However they are worded, all statements below give machine-learned estimates of the named method's results, not calculations or measurements. Some random noise has been added.

Method: ML-HSE06; property: defect-defect binding energy; structure: TiO2 (P42/mnm) containing interstitial Sc and Ba on the Ti sublattice as nearest neighbours (remark: all defects neutral); value: 4.97 eV.
ML-HSE06 puts the neutral binding energy (referenced to the two isolated neutral defects, positive if pairing is favoured) for the nearest-neighbour pair of an interstitial Ru atom and the As-on-O substitution in hexagonal La2O3 at 3.47 eV.
The ML-HSE06 neutral-state binding energy for the O-on-S substitution with interstitial Na as its nearest neighbour in bulk 2H-MoS2 is 1.30 eV.
As for a defect pair in hafnon, HfSiO4 with a single Ni atom replacing Si next to the P_O substitutional defect, the binding energy (cost of moving the two defects far apart, all species neutral) with ML-HSE06 comes out at about 3.31 eV.
Applied to an extra Co atom between lattice sites and Mo substituting for Zn on neighbouring sites in ZnS, ML-HSE06 gives the binding energy (energy released when two neutral defects form a neutral pair) as about 1.83 eV.
At the ML-HSE06 level, the pairwise binding energy for the first-neighbour pair formed by interstitial C and Be substituting for In in InP (F-43m) (remark: all defects neutral) is about 1.7 eV.
